Surrogate-model predictions

| formula | space group | system | method | result |
|---|---|---|---|---|
| bulk 2H-MoS2 | - | substitutional Nb on the Mo sublattice paired with interstitial Mn | ML-estimated HSE06 | fixed-charge binding energy for Nb_Mo(-1) + Mn_i(+2) → Nb_Mo–Mn_i(+1) 0.98 eV |
| 4H-SiC | - | complex formed by an Au substitutional on Si and a vanadium substitutional on Si | ML-predicted HSE06 | pairing energy (Fermi level at the valence band maximum, positive means attraction) 0.24 eV |
| germanium | - | complex of B at a Ge site and a Zn_Ge substitution | surrogate HSE06 | binding energy (positive if they attract) (B_Ge(-1) + Zn_Ge(-2) → B_Ge–Zn_Ge(-3)) -0.6 eV |
| zinc-blende GaAs | - | nearest-neighbor pair of an extra, interstitial hydrogen atom and an aluminum atom occupying a gallium site | ML-predicted HSE06 | binding energy (positive if they attract) (Al_Ga(0) + H_i(+1) → Al_Ga–H_i(+1)) 0.08 eV |
| ZB InP | - | Ge on In's site next to Sn on In's site | ML-estimated HSE06 | binding energy at E_F = the valence band's top -0.3 eV |
| monoclinic HfO2 | P21/c | interstitial Li next to interstitial vanadium (V, which isn't a vacancy) | ML-predicted HSE06 hybrid DFT | binding energy Eb (Li_{i}^{0} + vanadium_{i}^{-} -> (Li_{i}–vanadium_{i})^{-}, positive means attraction) 0.75 eV |
| zinc-blende SiGe | - | I on Si's site next to interstitial N, an ordered alloy | ML-HSE06 | charge-neutral pair binding energy 1.24 eV |
| zincite (ZnO) | - | nearest-neighbour pair of Li at a site normally held by Zn and an extra Mn atom between lattice sites | ML-HSE06 | complex binding energy, Li_Zn(-1) + Mn_i(+3) → Li_Zn–Mn_i(+2) 2.5 eV |
| hexagonal La2O3 | P-3m1 | Ta_La substitution paired with an extra, interstitial Cl atom | ML-predicted HSE06 | reaction energy gain for Ta_La(+1) + Cl_i(-1) → Ta_La–Cl_i(0) 0.87 eV |
| monoclinic ZrO2 | P21/c | substitutional Sr on the Zr sublattice beside Ba at a Zr site | ML-predicted HSE06 | binding energy (attraction positive) for Ba_Zr(0) + Sr_Zr(0) → Ba_Zr–Sr_Zr(0) 1.54 eV |
| rutile GeO2 | - | Sb on Ge's site next to interstitial C | estimated HSE06 | neutral binding energy 0.33 eV |
| α-quartz SiO2 | P3221 | extra Cr atom between lattice sites adjacent to Li substituting for Si | ML-estimated HSE06 | pair binding energy at total charge +2 3.38 eV |
| wurtzite AlN | P63mc | As_N-Ba_Al complex | ML-estimated HSE06 | binding energy of the complex formed via As_N(+3) + Ba_Al(+1) → As_N–Ba_Al(+4) 2.4 eV |
| tetragonal SrTiO3 | - | single B atom replacing Sr in the first coordination shell of the Si_O substitutional defect | ML-HSE06 | binding energy of the complex formed via B_Sr(+1) + Si_O(0) → B_Sr–Si_O(+1) 1.79 eV |
| β-Ga2O3 | - | C atom occupying a Ga site paired with interstitial Ni | estimated HSE06 | binding energy (positive if they attract) (C_Ga(+1) + Ni_i(0) → C_Ga–Ni_i(+1)) 1.28 eV |
| zinc-blende AlAs | - | Co interstitial beside a Sr_Al substitution | surrogate HSE06 | charge-neutral pair binding energy 2.13 eV |
| cuprite Cu2O | - | nearest-neighbour pair of Ag occupying one Cu site and the N-on-O substitution | estimated HSE06 | binding energy for Ag_Cu(0) + N_O(0) → Ag_Cu–N_O(0) 0.42 eV |
| cubic Sc2O3 | Ia-3 | Nb at a site normally held by Sc in the first coordination shell of the Mn-on-Sc substitution | ML-predicted HSE06 | neutral complex dissociation energy 2.08 eV |
| zircon, ZrSiO4 | - | Be interstitial beside N in place of one O atom | ML-HSE06 | binding energy of the +1 complex 1.92 eV |
| sphalerite (ZnS) | - | N atom at an interstitial site beside a F interstitial | surrogate HSE06 | defect-pair binding energy for F_i(-1) + N_i(+1) → F_i–N_i(0) 1.39 eV |
| InGaZnO4 | P2/m | B_Zn-Re_Zn pair, an ordered alloy | surrogate HSE06 | charge-conserving binding energy for B_Zn(+1) + Re_Zn(+2) → B_Zn–Re_Zn(+3) -0.25 eV |
| bixbyite Y2O3 | - | substitutional Ga on the Y site next to the In_Y substitutional defect | ML-estimated HSE06 | binding energy of the +1 complex 0.31 eV |
| beta-Si3N4 | P63/m | 1NN complex of a single Li interstitial with a single Si atom replacing N | surrogate HSE06 | pair binding energy for a Fermi level at mid-gap 0.43 eV |
| bixbyite In2O3 | - | Te on O's site next to interstitial O | ML-estimated HSE06 | neutral binding energy 0.73 eV |
| ceria (CeO2) | Fm-3m | K_Ce substitutional defect adjacent to the H interstitial | ML-predicted HSE06 | binding energy (attraction positive) for K_Ce(+1) + H_i(+1) → K_Ce–H_i(+2) 0.28 eV |
| CaF2 | Fm-3m | As replacing a F atom next to substitutional Ti on the Ca sublattice | ML-predicted HSE06 | energy gain upon As_F(0) + Ti_Ca(+1) → As_F–Ti_Ca(+1) 2.42 eV |
| wurtzite GaN | - | Be on Ga's site next to Sr on Ga's site | estimated HSE06 | stabilization energy of the pair in Be_Ga(0) + Sr_Ga(+1) → Be_Ga–Sr_Ga(+1) 1.4 eV |
| rutile SnO2 | - | Fe_Sn-I_O pair | estimated HSE06 | binding energy (positive if they attract) (Fe_Sn(0) + I_O(+1) → Fe_Sn–I_O(+1)) 0.55 eV |
| alpha-Al2O3 | - | nearest-neighbour configuration of the Li_i defect and a single W atom replacing Al | ML-predicted HSE06 | binding energy (positive if they attract) (Fermi level at the conduction band's bottom) 1.61 eV |
| α-SnO | P4/nmm | nearest-neighbour pair of substitutional B on the Sn site and the Mn_i defect | ML-HSE06 | pair binding energy (B_Sn(0) + Mn_i(+2) → B_Sn–Mn_i(+2)) 1.63 eV |
| Hf0.5Zr0.5O2 in hafnia's polar orthorhombic form, with Hf and Zr in alternate (001) planes | - | one Cu atom in an interstitial position with the P-on-O substitution as its nearest neighbour | ML-HSE06 | energy released by the reaction P_O(+5) + Cu_i(+1) → P_O–Cu_i(+6) -0.01 eV |
| hexagonal BN | - | nearest-neighbor pair of a H interstitial and Sc on the B site | estimated HSE06 | complex binding energy with E_F at mid-gap 1.66 eV |